Machine-learning estimates, not calculations

surrogate hybrid DFT (HSE06) predicts that the C–vacancy complex (C_O–V_Y) in cubic yttrium oxide has a complex binding energy ((C_O–V_Y)^{•••••} from C_O^{••••••} + V_Y′, > 0 is attractive) of 5.54 eV.